According to ML-r2SCAN+rVV10 with HSE06 band edges, Zr(0001) in contact with LaOBr(001) has a φBn of 1.02 eV. At the ML-r2SCAN+rVV10 with HSE06 band edges level, Pd(111) in contact with baddeleyite-type HfO2(001) shows a φBn of 2.29 eV. According to ML-r2SCAN+rVV10 with HSE06 band edges, Cu3Au(111) in contact with baddeleyite-type HfO2(−111) has a φBn of 2.10 eV. According to ML-r2SCAN+rVV10 with HSE06 band edges, CuPd(110) in contact with Nb2O5(100) has a φBn of 0.46 eV. At the ML-r2SCAN+rVV10 with HSE06 band edges level, Ag(001) in contact with PbF2(111) shows a φBn of 2.08 eV. According to ML-r2SCAN+rVV10 with HSE06 band edges, CoAl(110) in contact with La2SiO5(100) has a φBn of 2.69 eV. According to ML-r2SCAN+rVV10 with HSE06 band edges, Ru(0001) in contact with PbF2(110) has a φBn of 2.36 eV. At the ML-r2SCAN+rVV10 with HSE06 band edges level, Co(0001) in contact with tetragonal zirconia-type HfO2(001) shows a φBn of 1.94 eV. At the ML-r2SCAN+rVV10 with HSE06 band edges level, Pd(111) in contact with polar orthorhombic hafnia-type HfO2(100) shows a φBn of 2.50 eV. According to ML-r2SCAN+rVV10 with HSE06 band edges, Ag(111) in contact with BaWO4(101) has a φBn of 2.99 eV. According to ML-r2SCAN+rVV10 with HSE06 band edges, Tl(0001) in contact with β-gallia-type Ga2O3(100) has a φBn of 0.19 eV. At the ML-r2SCAN+rVV10 with HSE06 band edges level, W(110) in contact with GaPO4(01−12) shows a φBn of 2.50 eV.